Estimates for ideal, clean interfaces

{"compound": "P63/mmc InGaO3(11-20) on P-4m2 InGaP2(100) [zincblende (110)]", "method": "ML-estimated r2SCAN+rVV10", "interface separation energy [J m⁻²]": 1.2}
{"compound": "Gd2BiO2(101) deposited on PbI2(0001) [4H polytype]", "method": "ML-estimated r2SCAN+rVV10", "remark": "this method failed a lab check: work of separation", "interface separation energy [J m⁻²]": 0.3}
{"compound": "Ta4AlC3(0001) deposited on Ni3S2(01-12)", "method": "ML-estimated r2SCAN+rVV10", "interface separation energy [J m⁻²]": 3.8}
{"compound": "Ni3Se2(10-11) deposited on PbTe(100)", "method": "ML-estimated r2SCAN+rVV10", "remark": "this method failed a lab check: work of separation", "interface separation energy [J m⁻²]": 0.5}
{"compound": "Mo5Si3(110) deposited on Li2PdO2(001)", "method": "ML-estimated r2SCAN+rVV10", "remark": "this method failed a lab check: work of separation", "interface separation energy [J m⁻²]": 1.3}
{"compound": "Nb3Te(100) deposited on Ba2SnO4(001)", "method": "ML-estimated r2SCAN+rVV10", "remark": "this method failed a lab check: work of separation", "interface separation energy [J m⁻²]": 1.4}
{"compound": "C2/c Ta6S(100) on Fm-3m SnF3(110)", "method": "ML-estimated r2SCAN+rVV10", "remark": "this method failed a lab check: work of separation", "interface separation energy [J m⁻²]": 2.2}
{"compound": "cubic ZnS(110) deposited on CuBSe2(101)", "method": "ML-estimated r2SCAN+rVV10", "interface separation energy [J m⁻²]": 0.5}
{"compound": "hexagonal Co(10-11) deposited on ZnF2(110)", "method": "ML-estimated r2SCAN+rVV10", "remark": "this method failed a lab check: work of separation", "interface separation energy [J m⁻²]": 0.8}
{"compound": "Cu(111) deposited on TiAl(001)", "method": "ML-estimated r2SCAN+rVV10", "interface separation energy [J m⁻²]": 4.1}
{"compound": "Pd3S(111) deposited on Ti5Te4(110)", "method": "ML-estimated r2SCAN+rVV10", "interface separation energy [J m⁻²]": 1.8}
{"compound": "NiSb2(010) deposited on Rb2ZnCl4(010)", "method": "ML-estimated r2SCAN+rVV10", "remark": "this method failed a lab check: work of separation", "interface separation energy [J m⁻²]": 0.2}
{"compound": "LuPd(100) deposited on Na(100)", "method": "ML-estimated r2SCAN+rVV10", "interface separation energy [J m⁻²]": 1.4}
{"compound": "Ru(0001) on Ti5Si3(10−10) (Mn5Si3 structure)", "method": "ML-estimated r2SCAN+rVV10", "remark": "this method has passed no lab check, and failed one on pairs that react", "work of interfacial separation per unit area [J m⁻²]": 5.5}
{"compound": "P6/mmm YGa2(0001) on P4/nmm BaHfN2(001)", "method": "ML-estimated r2SCAN+rVV10", "remark": "this method failed a lab check: work of separation", "interface separation energy [J m⁻²]": 1.2}
{"compound": "Nb(110) deposited on Ta2O5(111)", "method": "ML-estimated r2SCAN+rVV10", "remark": "this method failed a lab check: work of separation", "interface separation energy [J m⁻²]": 2.4}
{"compound": "Fd-3m YRh2(111) on Pnma Fe3C(010)", "method": "ML-estimated r2SCAN+rVV10", "interface separation energy [J m⁻²]": 3.5}
{"compound": "Al(111) on a ZrO2(111) (baddeleyite structure) substrate", "method": "ML-estimated r2SCAN+rVV10", "remark": "this method failed a lab check: a work of adhesion's change between two substrates", "work of interfacial separation per unit area [J m⁻²]": 1.1}
{"compound": "Tl(10-11) deposited on Nb(110)", "method": "ML-estimated r2SCAN+rVV10", "interface separation energy [J m⁻²]": 2}
{"compound": "TaAs2(10-1) deposited on Ir2P(111)", "method": "ML-estimated r2SCAN+rVV10", "interface separation energy [J m⁻²]": 2.3}
{"compound": "TiIr3(110) deposited on ZnSnF6(01-12)", "method": "ML-estimated r2SCAN+rVV10", "remark": "this method failed a lab check: work of separation", "interface separation energy [J m⁻²]": 1.1}
{"compound": "TiAl(110) deposited on NaLuS2(10-14)", "method": "ML-estimated r2SCAN+rVV10", "remark": "this method failed a lab check: work of separation", "interface separation energy [J m⁻²]": 1.5}
{"compound": "ScSi(010) deposited on FeNi(100)", "method": "ML-estimated r2SCAN+rVV10", "interface separation energy [J m⁻²]": 3.6}
{"compound": "Pm-3m ScRh3(110) on P-3m1 Sb2Te(0001)", "method": "ML-estimated r2SCAN+rVV10", "interface separation energy [J m⁻²]": 2.8}